At the ML-r²SCAN level, PtV3Zn8 (Fmmm) shows a reflectance (450 nm) of 53.4 %.
According to ML-r²SCAN, Sc2IrAl3 (#194) has a reflectance (450 nm) of 48.0 %.
According to ML-r²SCAN, Y12Pd6Bi (#204) has a reflectance (450 nm) of 48.3 %.
At the ML-r²SCAN level, Mo2N (dimolybdenum nitride) (#59) shows a reflectance (450 nm) of 54.0 %.
At the ML-r²SCAN level, NiRuCuGe (F-43m) shows a reflectance (450 nm) of 46.8 %.
According to ML-r²SCAN, VW2Si6 (#21) has a reflectance (450 nm) of 50.8 %.
According to ML-r²SCAN, La3Pt4Au2 (#12) has a reflectance (450 nm) of 48.6 %.
At the ML-r²SCAN level, Ti2PtAuAl2 (#123) shows a reflectance (450 nm) of 47.3 %.
According to ML-r²SCAN, BaPt2In2 (#139) has a reflectance (450 nm) of 42.2 %.
At the ML-r²SCAN level, Ga3Ru4Sn (#47) shows a reflectance (450 nm) of 44.2 %.
According to ML-r²SCAN, NbVZnNi2Ru (#99) has a reflectance (450 nm) of 59.2 %.
At the ML-r²SCAN level, LaCAl (#57) shows a reflectance (450 nm) of 41.3 %.
According to ML-r²SCAN, Ca3Cu2Zn4 (#12) has a reflectance (450 nm) of 69.4 %.
At the ML-r²SCAN level, La4AlAg4Au (#2) shows a reflectance (450 nm) of 49.6 %.
At the ML-r²SCAN level, LuAuSn (#189) shows a reflectance (450 nm) of 54.8 %.
According to ML-r²SCAN, Er2Rh3Ga5 (#72) has a reflectance (450 nm) of 45.4 %.
At the ML-r²SCAN level, MgMoFe2 (#225) shows a reflectance (450 nm) of 55.9 %.
According to ML-r²SCAN, MoOs6 (P63/m) has a reflectance (450 nm) of 61.3 %.
At the ML-r2SCAN+rVV10 level, ZnTe5 (Cmmm) shows a reflectance (450 nm) of 74.7 %.
According to ML-r²SCAN, WCo6Pt (#38) has a reflectance (450 nm) of 63.3 %.
At the ML-r²SCAN level, PrZrGe (#129) shows a reflectance (450 nm) of 47.7 %.
According to ML-r²SCAN, Ba20Al5Si5Ir4Rh6 (#10) has a reflectance (450 nm) of 42.9 %.
At the ML-r²SCAN level, Ca2PdZn3Sn4 (#115) shows a reflectance (450 nm) of 56.6 %.
At the ML-r²SCAN level, LaMgInAs (F-43m) shows a reflectance (450 nm) of 43.3 %.
According to ML-r²SCAN, ordered Ca3Hf4.5Zr5Ti7.5 (#14) has a reflectance (450 nm) of 54.1 %.
At the ML-r²SCAN level, Y12Si4SnGe7Pt12 (#189) shows a reflectance (450 nm) of 45.4 %.
According to ML-r²SCAN, Cu10Si3 (#176) has a reflectance (450 nm) of 54.7 %.
According to ML-r²SCAN, Mn8CuP2 (#38) has a reflectance (450 nm) of 48.5 %.
According to ML-r²SCAN, SrCo4In2Se4 (#121) has a reflectance (450 nm) of 39.9 %.
At the ML-r²SCAN level, CoAu3 (P4/mmm) shows a reflectance (450 nm) of 57.6 %.
According to ML-r²SCAN, Au2Ge (#70) has a reflectance (450 nm) of 67.2 %.
At the ML-r²SCAN level, Hf2TaW3 (P-3m1) shows a reflectance (450 nm) of 47.4 %.